Values estimated by a neural network for known or invented materials.

Crystal  Symmetry  Theory  Remark  Highest optical phonon frequency at Γ [cm⁻¹]
KBa6Cd8Cu4P11  C2/m  ML-r2SCAN meta-GGA  without LO-TO splitting  313
Na4Re2O9  C2/c  ML-r2SCAN0  without LO-TO splitting  989
RhAs4  P-1  ML-r2SCAN meta-GGA  without LO-TO splitting  281
Zn15Hf16OsO48  P1  ML-r2SCAN meta-GGA  without LO-TO splitting  747
TiMnAuP  Cm  ML-r2SCAN meta-GGA  without LO-TO splitting  338
Sm2MgHfO6  P21/c  ML-r2SCAN meta-GGA  without LO-TO splitting  684
C3H4KN9O3  P-1  ML-r2SCAN meta-GGA  without LO-TO splitting  3170
V6Ag3Pt3Au2O24  Cc  ML-r2SCAN meta-GGA  without LO-TO splitting  908
Cs3ReO5  P-1  ML-r2SCAN meta-GGA  without LO-TO splitting  891
Ca(H2PO2)2  P41212  ML-r2SCAN+rVV10  without LO-TO splitting  2460
AgAlTi2O6  Pnma  ML-r2SCAN+U  without LO-TO splitting  877
Sc4As3  R-3m  ML-r2SCAN+rVV10  without LO-TO splitting  279
Pb3HfTi2O9  Pmm2  ML-r2SCAN meta-GGA  without LO-TO splitting  780
sodium hydride  P63/mmc  ML-r2SCAN meta-GGA  without LO-TO splitting  910
Ba4In5Ge5Se5S5  P2  ML-r2SCAN+rVV10  without LO-TO splitting  333
Ca4AsPO  I4mm  ML-r2SCAN meta-GGA  without LO-TO splitting  434